In place of calculations or measurements, all entries below give a machine-learned model's estimate of what the named method would yield. Some random noise has been added.

Entry for Rh(001) on scheelite-type BaWO4(001) with 7.9e14 F atoms per square centimetre where the two meet (remark: not checked against measurements): ML-predicted r2SCAN relaxed separation work (lower of the values for leaving the impurity on the film or on the substrate) = 0.61 J/m².
This section concerns a pair of adjacent defects in germanium comprising Ba substituting for Ge and the B interstitial (remark: all defects neutral), whose defect-pair binding energy in ML-predicted HSE06 is 3.0 eV.
Our ML-predicted r2SCAN+rVV10 estimate of the work of separation after relaxation for an overlayer of Ag(111) on fluorite-type NiSi2(111) with 0.86 ML of Cl at the buried interface (remark: this method has passed no lab check, and failed one on pairs that react) is 1.5 J/m².
Next is a single O interstitial immediately neighbouring the Si-on-N substitution in bulk hexagonal BN, where ML-predicted HSE06 puts the binding energy (cost of moving the two defects far apart, all species neutral) at about 3.50 eV.
